Surrogate-model predictions

F on the C sublattice next to N substituting for Si in 4H-SiC was studied in ML-HSE06 (remark: shallow levels aren't counted), where its +1/0 charge-state transition energy above the VBM equals 2.06 eV.

Within ML-estimated HSE06, Fe on Hf's site next to a vacancy of Hf in monoclinic HfO2 (space group P21/c) (remark: shallow levels aren't counted) is found to have a transition level above valence band (-3/-4) of 2.4 eV.

Within ML-predicted HSE06, F occupying one N site directly beside substitutional C on the N site in wurtzite GaN (remark: shallow levels aren't counted) is found to have a +1/-1 level, VBM-referenced of 3.03 eV.

A complex of a Be_Al substitution and Ge at an Al site in corundum (Al2O3) was studied in ML-predicted HSE06 (remark: shallow levels aren't counted), where its location of ε(0/-2) above the valence band edge equals 6.08 eV.

Within ML-HSE06, the V_Si defect as a nearest neighbour of one Ge atom in an interstitial position in SiGe, ordered as zinc blende (the real alloy is random) (remark: shallow levels aren't counted) is found to have a 0/-1 charge-state transition energy above the VBM of 0.77 eV.